Output of a DFT surrogate for possibly hypothetical materials (not simulated directly)

We ran ML-r2SCAN+rVV10 with HSE06 band edges on the P212121 silver metagermanate (011)/P4mm lead titanate (100) heterojunction and found that its valence offset (film less substrate) is 0.06 eV.